compound, method, remark, ΔE_form [eV/atom]
amorphous La56Nb44 oxide, ML-r2SCAN+rVV10, a learned potential made the glass, -3.41
"amorphous YAlBaON (28.8 at.% Y, 8.5 at.% Al, 5.1 at.% Ba, 50.7 at.% O and 6.9 at.% N)", ML-r2SCAN+rVV10, a learned potential made the glass, -3.36